Within ML-r2SCAN+rVV10, the (013) surface of RuRbTeO6 in P2, #3 is found to have an ionization potential of 5.49 eV.

Within ML-r2SCAN+rVV10, the (20-21) surface of K6OTe2 in P-3m1, #164 is found to have an ionization potential of 2.70 eV.

Within ML-DFT-r2SCAN, the (100) surface of Cs2Ga2TeS3 in Cm is found to have an ionization potential of 4.40 eV.

Within ML-DFT-r2SCAN, the (100) surface of beryllium aluminum selenide BeAl2Se4 in I-4, #82 is found to have an ionization potential of 6.08 eV.

Within ML-DFT-r2SCAN, the (10-1) surface of gallium ruthenium oxide Ga2RuO7 in P-1, #2 is found to have an ionization potential of 7.38 eV.

Within ML-DFT-r2SCAN, the (101) surface of K2(ScO2)(ScO3) in P21/m is found to have an ionization potential of 3.60 eV.

Within ML-r2SCAN+rVV10, the (012) surface of MgSeO3 in Pnma is found to have an ionization potential of 6.74 eV.

The (112) surface of BaNd2ZnO5 in I4/mcm was studied in ML-r2SCAN+rVV10 (remark: 4f levels left out), where its ionization potential equals 5.04 eV.

The (010) surface of cesium gallium selenide Cs3GaSe3 in P21/c, #14 was studied in ML-r2SCAN+rVV10, where its ionization potential equals 3.53 eV.

Within ML-r2SCAN+rVV10, the (100) surface of PtPd2P4Se2 in P21/c, #14 is found to have an ionization potential of 5.63 eV.

Within ML-r2SCAN+D4, the (01-15) surface of diantimony trisulfide in R-3m, #166 is found to have an ionization potential of 5.20 eV.

Within ML-DFT-r2SCAN, the (0001) surface of In2YP3O12 in P63/m is found to have an ionization potential of 6.59 eV.